{"compound": "VSiPo", "space_group": "#12", "system": "interchange of one Si atom and one V atom, charge: 0", "method": "ML-r2SCAN", "formation energy of a close antisite pair [eV]": 2.85}
{"compound": "Sc2ZnAl3", "space_group": "#194", "system": "interchange of one Al atom and one Zn atom, charge: 0", "method": "ML-r2SCAN", "formation energy of a close antisite pair [eV]": 0.27}